Q: What does ML-r²SCAN give for a dilute Mn solute in Ag in Fm-3m?
A: The E<sub>sol</sub> relative to the pure solute element is 0.2 eV.

Task: estimate the ML-r²SCAN result for a dilute Al solute in Fe in I-43m.
Answer: E<sub>sol</sub> relative to the pure solute element -0.7 eV

Task: estimate the ML-r²SCAN+rVV10 result for a dilute Ti dopant in Bi (bismuth) in R-3m.
Answer: E<sub>sol</sub> relative to the pure solute element 1.4 eV

Task: estimate the ML-r²SCAN result for a dilute Hf dopant in fcc rhodium metal.
Answer: E<sub>sol</sub> relative to the pure solute element -2.6 eV

Task: estimate the ML-r²SCAN result for a dilute Mn solute in Pt in Fm-3m.
Answer: E<sub>sol</sub> relative to the pure solute element -2.2 eV

Q: What does ML-r²SCAN+rVV10 give for a dilute Cu solute in C in P63/mmc?
A: The E<sub>sol</sub> relative to the pure solute element is 6.9 eV.

Task: estimate the ML-r²SCAN result for a dilute Ag solute in W in Pm-3n.
Answer: E<sub>sol</sub> relative to the pure solute element 2.4 eV

Task: estimate the ML-r²SCAN result for a dilute Ga dopant in In (indium) in I4/mmm.
Answer: E<sub>sol</sub> relative to the pure solute element 0.4 eV

Task: estimate the ML-r²SCAN result for a dilute Cu dopant in hcp molybdenum.
Answer: E<sub>sol</sub> relative to the pure solute element 0.9 eV

Task: estimate the ML-r²SCAN result for a dilute Co solute in Zr in Im-3m.
Answer: E<sub>sol</sub> relative to the pure solute element 0.6 eV

Q: What does ML-r²SCAN give for a dilute Ti dopant in Co (cobalt) in Fm-3m?
A: The E<sub>sol</sub> relative to the pure solute element is -0.8 eV.

Task: estimate the ML-r²SCAN result for a dilute W dopant in Ir (iridium) in Fm-3m.
Answer: E<sub>sol</sub> relative to the pure solute element -1.2 eV

Q: What does ML-r²SCAN give for a dilute Ni solute in Sc in Fm-3m?
A: The E<sub>sol</sub> relative to the pure solute element is 0.0 eV.

Q: What does ML-r²SCAN give for a dilute In solute in Hf in P63/mmc?
A: The E<sub>sol</sub> relative to the pure solute element is -0.6 eV.

Task: estimate the ML-r²SCAN result for a dilute Al dopant in Pd (palladium) in P6<sub>3</sub>/mmc.
Answer: E<sub>sol</sub> relative to the pure solute element -2.7 eV

Task: estimate the ML-r²SCAN result for a dilute Ti dopant in Sn (tin) in Fd-3m.
Answer: E<sub>sol</sub> relative to the pure solute element 1.6 eV

Q: What does ML-r²SCAN give for a dilute Sb solute in Au in Fm-3m?
A: The E<sub>sol</sub> relative to the pure solute element is 0.6 eV.